K2MnMo2O8 in Cmce | ML-r2SCAN+U | formation energy from the elements -2.15 eV per atom
Mg4Te3 in Pmm2 | ML-r2SCAN | formation energy from the elements -0.74 eV per atom
Lu6Sc5GaO18 in Cm | ML-r2SCAN0 | formation energy from the elements -3.75 eV per atom
RbTl2InCo4Br16 in R3m | ML-r2SCAN+U+rVV10 | formation energy from the elements -0.78 eV per atom
Ca2Mg4V6O21 in Amm2 | ML-r2SCAN | formation energy from the elements -2.84 eV per atom
Zn2AlPN4 in Aem2 | ML-r2SCAN | formation energy from the elements -0.82 eV per atom
RhW2Au in I-43m | ML-r2SCAN | formation energy from the elements 0.13 eV per atom
Li48YSn2ClO24 in P4/mmm | ML-r2SCAN+rVV10 | formation energy from the elements -1.94 eV per atom